Estimates, from a fitted model

Bi$_3$Se$_3$SF$_7$ has an ML-estimated work function of 5.49 electron volts at room temperature.